{"compound": "glassy titanium yttrium hafnium oxynitride (Y/(Ti+Y+Hf) = 0.13, Hf/(Ti+Y+Hf) = 0.07, N/(N+O) = 0.14)", "method": "ML-r2SCAN with HSE06's shift", "remark": "a learned potential made the glass; this method failed a lab check", "predicted optical gap E_opt from Tauc extrapolation [eV]": 3.6}
{"compound": "glassy In0.89Mg0.11O1.45", "method": "ML-r2SCAN", "remark": "a learned potential made the glass", "dielectric constant κ (static)": 15}
{"compound": "S5SnMo4O18", "space_group": "C2, monoclinic", "method": "ML-r2SCAN", "electronic part of the relative permittivity at the r²SCAN level": 4.1}
{"compound": "Sc4SbAsTe2", "space_group": "P2/m, monoclinic", "system": "(001) surface plane", "method": "ML-r2SCAN", "surface formation energy [J m-2]": 0.8}
{"compound": "La2O2S (lanthanum oxysulphide)", "space_group": "P-3m1, trigonal", "system": "vanadium substitutional on La", "method": "ML-r2SCAN with HSE06 band edges", "remark": "further charges may be stable", "E(+/0) - E_VBM [eV]": 2.2}
{"compound": "W(Fe) alloy at 650 K", "method": "ML-r2SCAN", "grain boundary segregation free energy [eV]": -0.9}
{"compound": "C13H13ClN4O", "space_group": "P-1", "method": "ML-HSE06", "predicted band-gap energy [eV]": 3.7}
{"compound": "glassy lanthanum silicon oxynitride (Si/(La+Si) = 0.32, N/(N+O) = 0.29)", "method": "an ML model of a learned potential", "density ρ [g/cc]": 5.4}
{"compound": "AlGaN2(0001) covered by Ta5As4", "method": "ML-r2SCAN with HSE06 band edges", "remark": "this method failed a lab check", "electron barrier height [eV]": 1.4}
{"compound": "AlMgSi14P4", "space_group": "C2, monoclinic", "method": "ML-QSGW", "predicted band-gap energy [eV]": 1.0}
{"compound": "Nb5MoTe4", "space_group": "Cmmm", "method": "ML-r2SCAN+rVV10", "E_f [eV atom⁻¹]": -0.4}
{"compound": "Sn2LiNaN2", "space_group": "Pmc21, orthorhombic", "method": "ML-r2SCAN+rVV10", "conduction-band effective mass [mₑ]": 0.4}
{"compound": "Sr4Pd2InAu", "space_group": "R-3m", "method": "ML-r2SCAN", "modulus of rigidity (G) [GPa]": 16}
{"compound": "Mo(110) on SiC(110) (zinc blende structure)", "method": "ML-r2SCAN+rVV10", "remark": "this method failed a lab check", "interfacial work of separation [J m-2]": 4.1}
{"compound": "LaBiCu2O2Se2", "space_group": "P4mm", "system": "Cl on O's site", "method": "ML-HSE06", "remark": "further charges may be stable", "E(+/0) - E_VBM [eV]": 1.0}
{"compound": "Te (tellurium)", "space_group": "Im-3m, cubic", "system": "Al at infinite dilution", "method": "ML-r2SCAN", "dissolution energy from the elemental solute [eV]": -0.8}